Estimates from a network trained on simulations:

| compound | space group | case | method | surface energy [J/m2] |
|---|---|---|---|---|
| tetragonal YCdInS4 | P4/nnc | (110) surface | ML-r²SCAN+rVV10 | 0.64 |
| tetragonal RbMnBi | P4/nmm | (111) surface | ML-r2SCAN | 0.30 |